Predictions of a model fitted to DFT for possibly hypothetical materials (not simulated directly).

crystal & space group & method & intrinsic resistivity at 300 K [micro-ohm cm] \\
\hline
CoRu₃ & P6̄m2 & ML-PBEsol & 10.9 \\
TaBeSn6 & Cmmm & ML-PBEsol & 36.2 \\